crystal  method  remark  result
glassy Si₀.₅₅Mg₀.₂₆Sc₀.₁₉O₁.₆₄₅  ML-HSE  a learned potential made the glass  estimated electronic band gap taking tail states into account 5.59 eV
glassy As₄₈S₆Si₁₁Te₃₅  ML-r2SCAN+D3  a learned potential made the glass  estimated bandgap energy with band tails omitted 1.23 eV
glassy Sc₀.₅₂Y₀.₃₂Ti₀.₀₉Si₀.₀₇O₁.₅₈  ML-HSE  a learned potential made the glass  estimated electronic band gap taking tail states into account 4.71 eV
amorphous La54Si41Sc5 oxide  ML-HSE  a learned potential made the glass  estimated electronic band gap taking tail states into account 5.60 eV
glassy As₄₄Ga₁₅Se₄₁  ML-HSE  a learned potential made the glass  estimated bandgap energy with band tails omitted 1.94 eV
glassy Ge₅Sb₁₉Se₇₆  ML-HSE  a learned potential made the glass  estimated bandgap energy with band tails omitted 1.65 eV
glassy As₁₁Ga₁₅S₇₄  ML-HSE  a learned potential made the glass  estimated bandgap energy with band tails omitted 2.33 eV
amorphous S58Si37Ti5 oxynitride with 21% N  ML-r²SCAN  a learned potential made the glass  estimated electronic band gap taking tail states into account 2.33 eV
glassy Si₀.₈₄Y₀.₁₆OxNy (N/(N+O) = 0.08)  ML-HSE  a learned potential made the glass  estimated electronic band gap taking tail states into account 5.15 eV
amorphous As23Te77  ML-r2SCAN+D3  a learned potential made the glass  estimated bandgap energy with band tails omitted 0.89 eV
glassy Y₀.₅₁Mg₀.₄₃Ge₀.₀₆O₁.₃₁₅  ML-r²SCAN  a learned potential made the glass  estimated electronic band gap taking tail states into account 3.77 eV
amorphous Si93Sc7 oxide  ML-HSE  a learned potential made the glass  estimated electronic band gap taking tail states into account 6.24 eV
amorphous Ge25As10Se65  ML-r2SCAN+D3  a learned potential made the glass  estimated bandgap energy with band tails omitted 1.73 eV
amorphous As34Si15Se51  ML-HSE  a learned potential made the glass  estimated bandgap energy with band tails omitted 2.38 eV
glassy As₇Ge₁₁Se₁₆Te₆₆  ML-HSE  a learned potential made the glass  estimated bandgap energy with band tails omitted 1.38 eV
glassy Ge₀.₄₃Al₀.₃₆Y₀.₂₁OxNy (N/(N+O) = 0.07)  ML-r²SCAN  a learned potential made the glass  estimated electronic band gap taking tail states into account 3.48 eV
glassy As₂₂S₂₃Se₅₅  ML-r2SCAN+D3  a learned potential made the glass  estimated bandgap energy with band tails omitted 1.74 eV
glassy Ga₁₅Se₄₈Si₉Te₂₈  ML-r2SCAN+D3  a learned potential made the glass  estimated bandgap energy with band tails omitted 1.25 eV
amorphous Si82La8Mg5Ti5 oxide  ML-HSE  a learned potential made the glass  estimated electronic band gap taking tail states into account 4.99 eV
glassy Mg₉Sb₁₀Te₈₁  ML-r2SCAN+D3  a learned potential made the glass  estimated bandgap energy with band tails omitted 0.94 eV
glassy Ge₃₃S₂₀Se₄₇  ML-HSE  a learned potential made the glass  estimated bandgap energy with band tails omitted 2.38 eV
glassy La₀.₃₄Si₀.₂₉Sc₀.₂₇Ta₀.₁O₁.₇₄₅  ML-HSE  a learned potential made the glass  estimated electronic band gap taking tail states into account 5.44 eV
glassy Al₀.₄₅Ti₀.₄₁Si₀.₁₄O₁.₇₇₅  ML-r²SCAN  a learned potential made the glass  estimated electronic band gap taking tail states into account 3.02 eV
glassy As₁₀Ge₁₄S₂₄Se₅₂  ML-r2SCAN+D3  a learned potential made the glass  estimated bandgap energy with band tails omitted 1.96 eV
glassy Te₀.₄₄Al₀.₄₂Y₀.₁₄O₁.₇₂  ML-HSE  a learned potential made the glass  estimated electronic band gap taking tail states into account 4.02 eV
amorphous Sr45As38Y17 oxide  ML-HSE  a learned potential made the glass  estimated electronic band gap taking tail states into account 4.78 eV
amorphous Ta42As36Sc22 oxide  ML-HSE  a learned potential made the glass  estimated electronic band gap taking tail states into account 4.78 eV
amorphous As16Ga11Ge7Te66  ML-r2SCAN+D3  a learned potential made the glass  estimated bandgap energy with band tails omitted 0.98 eV
glassy Ga₁₅Se₆₂Si₁₃Te₁₀  ML-HSE  a learned potential made the glass  estimated bandgap energy with band tails omitted 2.03 eV
glassy Mg₀.₅₇Al₀.₂₅Si₀.₁₈O₁.₃₀₅  ML-r²SCAN  a learned potential made the glass  estimated electronic band gap taking tail states into account 3.86 eV
glassy Al₀.₇₄Mg₀.₁₄Te₀.₁₂O₁.₄₉  ML-HSE  a learned potential made the glass  estimated electronic band gap taking tail states into account 4.54 eV
amorphous As73Al19Sc8 oxynitride with 24% N  ML-r²SCAN  a learned potential made the glass  estimated electronic band gap taking tail states into account 2.74 eV